Machine-learning estimates, not calculations

compound & symmetry & system & functional & result \\
\hline
diamond-cubic Ge & Fd-3m & Be on Ge's site next to Si on Ge's site & estimated HSE06 & binding energy (positive if they attract) (Be_Ge(-2) + Si_Ge(0) → Be_Ge–Si_Ge(-2)) -0.11 eV \\
hafnon (hafnium silicate) & - & Ti substituting for Si neighboring N substituting for O & estimated HSE06 & binding energy (positive if they attract) (N_O(-1) + Ti_Si(-2) → N_O–Ti_Si(-3)) -1.11 eV \\
beta-silicon nitride & - & Zn substituting for Si neighboring Mg substituting for Si & ML-predicted HSE06 & binding energy (positive if they attract) (between neutral defects) 1.01 eV \\
rutile GeO2 & P42/mnm & Cu on Ge's site next to a vacancy of Ge & estimated HSE06 & binding energy (positive if they attract) (between neutral defects) 1.59 eV \\
diamond (carbon) & - & substitutional Ti neighboring substitutional N & ML-estimated HSE06 & binding energy (positive if they attract) (N_C(0) + Ti_C(0) → N_C–Ti_C(0)) 2.16 eV \\
cubic cuprous oxide (Cu$_2$O) & Pn$\bar{3}$m & Co in an interstitial position neighboring F substituting for O & estimated HSE06 & binding energy (positive if they attract) (F_O(0) + Co_i(+1) → F_O–Co_i(+1)) 1.07 eV \\
bixbyite indium oxide & - & N substituting for O neighboring As substituting for O & ML-predicted HSE06 & binding energy (positive if they attract) (Fermi level at mid-gap) 2.39 eV \\
gallium arsenide (GaAs) & - & Ba substituting for Ga neighboring an As-on-Ga antisite defect & ML-predicted HSE06 & binding energy (positive if they attract) (As_Ga(0) + Ba_Ga(-1) → As_Ga–Ba_Ga(-1)) 0.37 eV \\
wurtzite beryllium oxide & - & Na substituting for Be neighboring Li substituting for Be & ML-estimated HSE06 & binding energy (positive if they attract) (between neutral defects) 0.77 eV \\
MgO & Fm-3m & Al on Mg's site next to Sn on Mg's site & ML-estimated HSE06 & binding energy (positive if they attract) (Al_Mg(+1) + Sn_Mg(-1) + e⁻ → Al_Mg–Sn_Mg(-1)) 0.89 eV \\
α-alumina & R$\bar{3}$c & I substituting for O neighboring B substituting for Al & surrogate HSE06 & binding energy (positive if they attract) (B_Al(-2) + I_O(-1) → B_Al–I_O(-3)) 2.55 eV \\
monoclinic IGZO (InGaZnO$_4$) & P2/m & Hf substituting for In neighboring Br substituting for O, alloy in an ordered configuration & estimated HSE06 & binding energy (positive if they attract) (between neutral defects) -0.34 eV \\